Surrogate-model predictions:

With ML-r²SCAN+rVV10, we obtain for melt-quenched amorphous Sb₀.₄₄Se₀.₄₃Ge₀.₁₃ (remark: a learned potential made the glass) a formation energy E_f of -0.08 eV atom⁻¹. With ML-r²SCAN+rVV10, we obtain for Mg3Al2O5Te (space group P4/mmm) a G of 73 GPa. With ML-DFT-PBEsol, we obtain for La₇Ho₂ZnB₂Ru (space group P4/mnc, No. 128) a G of 23.2 GPa. Calculations on a ZnO(112̄0)/Te(101̄0) stack with ML-r²SCAN+rVV10 (remark: this method failed a lab check) yield a work of separation of 0.47 J m-2. Calculations on Pt₈Ga (space group I4/mmm, No. 139) with ML-DFT (r2SCAN) yield a compression modulus of 261 GPa. With ML-HSE06 + SOC, we obtain for MgS0.8125Se0.1875/Al0.75Ga0.25As0.375P0.625 on GaAs(001) (remark: this method failed a lab check) a valence band lineup (MgS₀.₈₁₂₅Se₀.₁₈₇₅ measured from Al₀.₇₅Ga₀.₂₅As₀.₃₇₅P₀.₆₂₅) of -1.82 eV. With ML-HSE06+D3, we obtain for Ca2In2SeS4 (space group P-3m1) a predicted energy band gap of 1.15 eV. Calculations on Al with Zr in solid solution (500 K) with ML-DFT (r2SCAN) yield a grain boundary segregation free energy of -0.45 eV. Calculations on ML GeSe/VN(100) with ML-r²SCAN+rVV10 with HSE06 band edges (remark: this method failed a lab check) yield an electron injection barrier of 0.42 eV. With ML-DFT (r2SCAN), we obtain for a dilute Pt solute in Pd (space group I-43m) a heat of solution with respect to the pure elemental solute of -0.10 eV. Calculations on the Ga₀.₈₇₅Al₀.₁₂₅N/Al₀.₈₇₅In₀.₁₂₅N interface (substrate: GaN(101̄0)) with ML-HSE06 + SOC (remark: this method failed a lab check) yield a conduction band lineup (In₀.₁₂₅Al₀.₈₇₅N measured from Al₀.₁₂₅Ga₀.₈₇₅N) of 0.38 eV. With ML-r²SCAN with HSE06's shift, we obtain for 53.5Bi2O3–21.9La2O3–17.5GeO2–7WO3 glass (mol%) (remark: a learned potential made the glass; this method failed a lab check) a predicted optical band gap E_g from the Tauc plot of 3.33 eV. With ML-DFT (r2SCAN), we obtain for In₇GeRuO₈ (110) (space group F4̄3m, No. 216) (from the bulk band edges) a valence band maximum below the vacuum level of 4.57 eV. Calculations on MgMn2Se3 (space group Immm) with ML-DFT (r2SCAN) yield a G of 40.6 GPa. With ML-DFT (r2SCAN), we obtain for CaZn₆Ge₂ (space group P4/mmm, No. 123) a G of 28.0 GPa. Calculations on amorphous P53N47 at 2.847 g/cm³ with ML-DFT (r2SCAN) (remark: a learned potential made the glass) yield a static dielectric constant of 10.4. With ML-r²SCAN+rVV10 with HSE06 band edges, we obtain for a hydrogen interstitial defect (Hᵢ) in Ag₂CdGeSe₄ (space group I4̄2m, No. 121) (remark: further charges may be stable) a charge-state transition level (+1/0) referenced to the VBM of 0.81 eV. Calculations on Mn migration by the vacancy mechanism in MnGa2Ge (space group P42/mnm) (path: the easiest) with ML-r²SCAN on a learned potential's paths yield a migration energy barrier of 2.05 eV. With ML-r²SCAN with HSE06 band edges, we obtain for CaGe2 on ZnO(000-1) (remark: this method failed a lab check) an electron injection barrier of 0.19 eV. With ML-r²SCAN+rVV10, we obtain for the (102) surface of CsCd4P3 (space group P4/mmm) (from the bulk band edges) a valence band maximum below the vacuum level of 3.99 eV. Calculations on BeAlSiGeS₆ (space group P1̄, No. 2) with ML-HSE06 with spin-orbit coupling yield a predicted energy band gap of 2.27 eV. Calculations on Cu₈Mn₇FeO₁₆ (space group P1̄, No. 2) with ML-PBEsol+U yield a static dielectric constant of 13.3. With ML-DFT (r2SCAN), we obtain for Rh₂CdGa (space group P4/mmm, No. 123) a compression modulus of 181 GPa. With ML-DFT (r2SCAN), we obtain for melt-quenched amorphous S₀.₅₆Sb₀.₂₈In₀.₁₆ (remark: a learned potential made the glass) a static dielectric constant of 24.7. Calculations on W3Bi on amorphous ZrO2 with ML-DFT (r2SCAN) (remark: a learned potential made the glass) yield a work of separation W_sep without relaxation of 0.37 J m-2. Calculations on a dilute Si impurity in Zr (space group P6₃/mmc, No. 194) with ML-DFT (r2SCAN) yield a heat of solution with respect to the pure elemental solute of -0.98 eV. With ML-hybrid DFT (HSE06), we obtain for RbMn₂F₆ (space group Fd3̄m, No. 227) a predicted energy band gap of 0.00 eV. With ML-r²SCAN with HSE06's shift, we obtain for melt-quenched amorphous Ta₀.₄₅Bi₀.₃₇Ti₀.₁₈O₂.₀₄ (remark: a learned potential made the glass; this method failed a lab check) a predicted optical band gap E_g from the Tauc plot of 4.00 eV. Calculations on a nitrogen dopant on an oxygen site (NO) in Y₂W₃O₁₂ (space group Pbcn, No. 60) with ML-hybrid DFT (HSE06) (remark: further charges may be stable) yield a charge-state transition level (0/−1) referenced to the VBM of 2.78 eV. With ML-r²SCAN on a learned potential's paths, we obtain for phosphorus vacancy hopping in Ga₃PSe₃ (space group Pmn2₁, No. 31) (ion charge: 1, path: the easiest) a migration energy barrier of 1.58 eV. Calculations on Fe on Co's site in Mg2Co3O8 (space group C2/m) (in the growth that favours it most) with ML-r²SCAN with HSE06 band edges (remark: further charges may be stable) yield a formation energy with the Fermi level at midgap of 0.35 eV. With an ML model of a learned potential, we obtain for melt-quenched amorphous S₀.₇₂Ga₀.₂₁Ge₀.₀₇ a density (d) of 2.68 g/cm^3.